Task: estimate the ML-r2SCAN meta-GGA result for a (010) slab of NaSn$_3$Te$_4$ (sodium tin telluride) [Cmmm].
Answer: surface formation energy 0.20 J/m²

Q: What does ML-r2SCAN+rVV10 give for amorphous Si$_{21}$As$_{16}$Te$_{32}$Se$_{31}$ (at.%) (remark: a learned potential made the glass)?
A: The E is 15.1 GPa.

Task: estimate the ML-HSE06+SOC result for the InSb$_{0.25}$As$_{0.75}$/Ga$_{0.75}$In$_{0.25}$As heterojunction, pseudomorphic on InP(001) (remark: this method failed a lab check).
Answer: VBO (InAs$_{0.75}$Sb$_{0.25}$ − In$_{0.25}$Ga$_{0.75}$As) 0.39 eV

Q: What does ML-r2SCAN meta-GGA give for Th$_2$Te$_3$Mo$_9$Se$_{11}$ [P$\bar{4}$m2]?
A: The estimated E$_{gap}$ is 0.64 eV.

Task: estimate the ML-r2SCAN+rVV10 result for CuCdNbO4 [Pmma].
Answer: K$_0$ 118 GPa

Task: estimate the ML-r2SCAN+rVV10 with HSE06 band edges result for Li$_2$S(110) (Fm$\bar{3}$m)/GaAs(100) (F$\bar{4}$3m), lattice match 2.
Answer: VBO (Li$_2$S − GaAs) -2.09 eV

Task: estimate the ML-r2SCAN meta-GGA result for ZnGa$_2$GeAsP$_3$ [P2$_1$2$_1$2$_1$].
Answer: rigidity modulus 54 GPa

Q: What does ML-r2SCAN meta-GGA give for Hf$_4$InRh$_5$ intermetallic [P4/mmm]?
A: The K$_0$ is 178 GPa.

Q: What does ML-r2SCAN meta-GGA give for YThRu2 [P4/mmm]?
A: The electron-phonon resistivity at 300 K is 7.9 uOhm cm.

Task: estimate the ML-r2SCAN meta-GGA result for the (10-10) surface of NbAl2C3 [P3].
Answer: WF 4.15 eV

Q: What does ML-r2SCAN meta-GGA give for a (011) slab of SrRuFe$_2$ intermetallic [Pnma]?
A: The WF is 2.30 eV.

Q: What does ML-r2SCAN meta-GGA give for amorphous Ni60B32Ti8 (remark: a learned potential made the glass)?
A: The density ρ is 7.54 g/cc.